Within ML-r²SCAN, Rb2LiIrF6 [Fm-3m, no. 225] is found to have a SOC-corrected cohesive energy of 4.03 eV/atom.
Within ML-r2SCAN+rVV10, AuSe2Br [C2221, no. 20] is found to have a SOC-corrected cohesive energy of 2.76 eV/atom.
Sr2Au3Al4Si [P-4m2] was studied in ML-r²SCAN, where its SOC-corrected cohesive energy equals 3.95 eV/atom.
Within ML-r²SCAN, Ra2ZrSnO6 [Fm-3m, no. 225] is found to have a SOC-corrected cohesive energy of 5.83 eV/atom.
MgRuGa [Cmcm] was studied in ML-r²SCAN, where its SOC-corrected cohesive energy equals 3.82 eV/atom.
ordered Cd0.4Zn0.6O [P21, no. 4] was studied in ML-r²SCAN, where its SOC-corrected cohesive energy equals 3.45 eV/atom.
Within ML-r2SCAN+rVV10, Na7CaCu2Br11 [Cmcm, no. 63] is found to have a SOC-corrected cohesive energy of 3.15 eV/atom.
ScIn2Ag9NO15 [Fmm2, no. 42] was studied in ML-r²SCAN, where its SOC-corrected cohesive energy equals 3.64 eV/atom.
SmCuSi [P63/mmc, no. 194] was studied in ML-r²SCAN, where its SOC-corrected cohesive energy equals 4.88 eV/atom.
Within ML-r²SCAN, CaZn2Ga6Sn2Au5 [Pm, no. 6] is found to have a SOC-corrected cohesive energy of 3.11 eV/atom.
Within ML-r²SCAN, Cs6Ca2V2Ni2TeO10 [P-3m1, no. 164] is found to have a SOC-corrected cohesive energy of 4.57 eV/atom.
RaSrAgSb [C2/c, no. 15] was studied in ML-r2SCAN+rVV10, where its SOC-corrected cohesive energy equals 3.13 eV/atom.
Within ML-r²SCAN, La2Pd4Pt3 [Fmmm, no. 69] is found to have a SOC-corrected cohesive energy of 5.25 eV/atom.
Within ML-r²SCAN, CaReO3 [Pm-3m, no. 221] is found to have a SOC-corrected cohesive energy of 5.89 eV/atom.
CaAg3Zn2 [Cmcm] was studied in ML-r²SCAN, where its SOC-corrected cohesive energy equals 2.52 eV/atom.
Within ML-r²SCAN, Ca5NiAl [C2/c, no. 15] is found to have a SOC-corrected cohesive energy of 2.70 eV/atom.